Rough figures, taken from calculations and perturbed at random.

Property: hole barrier from the lower sheet into the upper; system: Bi2Te2Se/HfSeS bilayer (remark: this method failed a lab check: barrier for holes); approximate r2SCAN+rVV10 with HSE06 band edges value: -0.70 eV.
Estimated hole barrier from the lower sheet into the upper for AlOCl on PdS2 (remark: this method failed a lab check: barrier for holes) (approximate r2SCAN+rVV10 with HSE06 band edges): about 2.7 eV.
Method: approximate r2SCAN+rVV10 with HSE06 band edges; property: hole barrier from the lower sheet into the upper; structure: ZrSe2 on PtSeTe (remark: unreliable, as it has next to no gap; this method failed a lab check: barrier for holes); value: 0.77 eV.
Our approximate r2SCAN+rVV10 with HSE06 band edges estimate of the hole barrier from the lower sheet into the upper for MgAl2S4/MoTe2 bilayer (remark: this method failed a lab check: barrier for holes) is 0.89 eV.
Approximate r2SCAN+rVV10 with HSE06 band edges | Bi2Te3/MoSSe bilayer (remark: this method failed a lab check: barrier for holes) | hole barrier from the lower sheet into the upper | about 0.5 eV
Result for ZrNCl/SbI3 bilayer (remark: this method failed a lab check: barrier for holes), approximate r2SCAN+rVV10 with HSE06 band edges level, hole barrier from the lower sheet into the upper: 0.7 eV.
The table lists the approximate r2SCAN+rVV10 with HSE06 band edges hole barrier from the lower sheet into the upper for Mo0.5W0.5Te2/MoSe2 bilayer (remark: this method failed a lab check: barrier for holes) as -1.3 eV.
The table lists the approximate r2SCAN+rVV10 with HSE06 band edges hole barrier from the lower sheet into the upper for WSeS/Mo0.75W0.25Te2 bilayer (remark: this method failed a lab check: barrier for holes) as about 1.02 eV.
If you need the hole barrier from the lower sheet into the upper for MgI2/WSe2 bilayer (remark: this method failed a lab check: barrier for holes), approximate r2SCAN+rVV10 with HSE06 band edges gives 1.6 eV.
Property: hole barrier from the lower sheet into the upper; system: GeSe/GeH bilayer (remark: this method failed a lab check: barrier for holes); approximate r2SCAN+rVV10 with HSE06 band edges value: -0.51 eV.
In the approximate r2SCAN+rVV10 with HSE06 band edges description of Mo0.5W0.5S2/GeI2 bilayer (remark: this method failed a lab check: barrier for holes), the hole barrier from the lower sheet into the upper is -0.70 eV.
